non-crystalline 61SrO·30TiO$_{2}$·9MgO was studied in ML-r2SCAN+rVV10 (remark: a learned potential made the glass), where its formation energy equals -3.2 eV per atom.

A (101) slab of tetragonal NaZn$_{2}$GaO$_{4}$ in I$\bar{4}$2m, No. 121 (from the bulk band edges) was studied in ML-r2SCAN, where its ionization potential equals 5.5 eV.

Within ML-r2SCAN, a single zirconium impurity atom in cubic Os in Im$\bar{3}$m, No. 229 is found to have a heat of solution with respect to the pure elemental solute of -0.7 eV.

Within ML-r2SCAN, a Pt$_{3}$Ca/a-HfO$_{2}$ stack (remark: a learned potential made the glass) is found to have an unrelaxed W$_{ad}$ of 2.4 J/m^2.

The (011) surface of CdV2S6 in P-1 was studied in ML-r2SCAN, where its E$_{surf}$ equals 0.2 J/m^2.

Sn on Si's site in SiC in P63mc was studied in ML-HSE06 (remark: further charges may be stable), where its (0/1-) CTL above the VBM equals 3.5 eV.

Within ML-r2SCAN, the (01-12) surface of VNb2C2 in R-3m is found to have an E$_{surf}$ of 2.5 J/m^2.

A single lanthanum impurity atom in bcc Mo was studied in ML-r2SCAN, where its heat of solution with respect to the pure elemental solute equals 3.4 eV.

ML ZrSe$_{2}$ on a Fe (100) electrode was studied in ML-r2SCAN+rVV10 with HSE06 band edges (remark: this method failed a lab check), where its Φ$_{Bn}$ equals 0.3 eV.

Within ML-r2SCAN+rVV10, monoclinic ordered Na$_{1.5}$Li$_{1.5}$NbCd$_{2}$O$_{6}$ in Pc, No. 7 is found to have a formation energy per atom of -2.1 eV per atom.

Within ML-r2SCAN, amorphous Si61Lu15Al12Co12 oxynitride with 36% N (remark: a learned potential made the glass) is found to have a static k value of 9.

monoclinic Mn$_{6}$OF$_{11}$ in Cm, No. 8 was studied in ML-r2SCAN+U+rVV10, where its m$_{e}$* equals 4 m_e.

Within ML-r2SCAN with HSE06 band edges, a chromium substitutional on tungsten ($\mathrm{Cr_{W}}$) in cubic WN$_{2}$ in Fd$\bar{3}$m, No. 227 (remark: further charges may be stable) is found to have a (0/1-) CTL above the VBM of 1.0 eV.

a WRh$_{3}$ contact on 3C-SiC (110) was studied in ML-r2SCAN, where its specific interfacial energy equals 1.8 J/m^2.

Within ML-r2SCAN, the rhombohedral Y₄IIr₂ (0001) surface in R-3m, no. 166 is found to have a workfunction of 3.5 eV.

Within ML-r2SCAN, a (100) slab of tetragonal BaHfZrPdO$_{7}$ in P4$_{1}$, No. 76 is found to have an ionization potential of 5.3 eV.

Within ML-r2SCAN, monoclinic GaRh$_{3}$O$_{6}$ in P2/m, No. 10 (absolute temperature 300 K) is found to have a lattice contribution to thermal conductivity in the isotopically pure limit of 27 W m⁻¹ K⁻¹.

non-crystalline 57.1ZrO$_{2}$·20.9TeO$_{2}$·9.9Lu$_{2}$O$_{3}$·12.1PbO was studied in ML-r2SCAN+rVV10 (remark: a learned potential made the glass), where its formation energy equals -3.0 eV per atom.

monoclinic LiAc$_{2}$MoO$_{6}$ in P2$_{1}$/c, No. 14 was studied in ML-r2SCAN+U, where its shear elastic modulus equals 52 GPa.

a stack with Zr oxide between amorphous SiO$_{2}$ and amorphous HfO$_{2}$ at a coverage of 3.6×10¹⁴ cations/cm² was studied in ML-r2SCAN (remark: a learned potential made the glass; this method failed a lab check; the HfO2 is largely crystalline), where its threshold voltage shift equals -0.09 V.

A (110) slab of orthorhombic BaRh$_{3}$Ge$_{2}$ in Imma, No. 74 was studied in ML-r2SCAN, where its workfunction equals 2.8 eV.

Within ML-r2SCAN, AlPS4 in P42/mnm (remark: without LO-TO splitting) is found to have a top zone-centre optical mode of 617 cm^-1.

Within ML-r2SCAN, a NbGe$_{2}$ contact on O-terminated diamond (001) is found to have a specific interfacial energy of -1.8 J/m^2.

triclinic RaGeO$_{3}$ in P$\bar{1}$, No. 2 was studied in ML-HSEsol, where its formation energy per atom equals -2.4 eV per atom.